# Machine-learning estimates for real and hypothetical materials

With ML-r2SCAN meta-GGA, we obtain for X1-Lu<sub>2</sub>SiO<sub>5</sub> a Tr(κ<sub>L</sub>)/3 of the isotopically pure material at room temperature (BTE, r2SCAN functional) of 3.3 W/m-K.
Calculations on NaInSi<sub>7</sub>P<sub>2</sub> (space group No. 11) (temperature: 300) with ML-r2SCAN meta-GGA yield a Tr(κ<sub>L</sub>)/3 of the isotopically pure material at room temperature (BTE, r2SCAN functional) of 6.0 W/m-K.
With ML-r2SCAN meta-GGA, we obtain for YTaO4 (space group P2/c) (at 300 K) a lattice contribution to thermal conductivity in the isotopically pure limit of 7.0 W/m-K.
Calculations on Cd<sub>2</sub>LuRuO<sub>6</sub> (space group No. 14) (at 300 K) with ML-r2SCAN meta-GGA yield a lattice contribution to thermal conductivity in the isotopically pure limit of 2.70 W/m-K.
With ML-r2SCAN+rVV10, we obtain for CaZn<sub>2</sub>O<sub>4</sub> (space group No. 88) a Tr(κ<sub>L</sub>)/3 of the isotopically pure material at room temperature (BTE, r2SCAN functional) of 7.7 W/m-K.
With ML-r2SCAN meta-GGA, we obtain for monoclinic TbMoO₄Cl (space group C2/m) a Tr(κ<sub>L</sub>)/3 of the isotopically pure material at room temperature (BTE, r2SCAN functional) of 1.97 W/m-K.
With ML-r2SCAN+rVV10, we obtain for BaTiS<sub>4</sub> (space group No. 15) (at 300 K) a lattice contribution to thermal conductivity in the isotopically pure limit of 1.54 W/m-K.
Calculations on RaSr3O4 (space group P-62c) with ML-r2SCAN meta-GGA yield a Tr(κ<sub>L</sub>)/3 of the isotopically pure material at room temperature (BTE, r2SCAN functional) of 3.10 W/m-K.
With ML-r2SCAN+rVV10, we obtain for ordered Ga<sub>0.75</sub>Al<sub>0.25</sub>Te (space group No. 186) (at 300 K) a lattice contribution to thermal conductivity in the isotopically pure limit of 11.9 W/m-K.
Calculations on SrSe (space group Pm-3m) (at 300 K) with ML-r2SCAN+rVV10 yield a lattice contribution to thermal conductivity in the isotopically pure limit of 2.18 W/m-K.
With ML-r2SCAN+rVV10, we obtain for LaInSe<sub>3</sub> (space group No. 11) (temperature: 300) a Tr(κ<sub>L</sub>)/3 of the isotopically pure material at room temperature (BTE, r2SCAN functional) of 1.22 W/m-K.
Calculations on NiCd<sub>2</sub>O<sub>3</sub> (space group No. 36) with ML-r2SCAN meta-GGA yield a Tr(κ<sub>L</sub>)/3 of the isotopically pure material at room temperature (BTE, r2SCAN functional) of 6.1 W/m-K.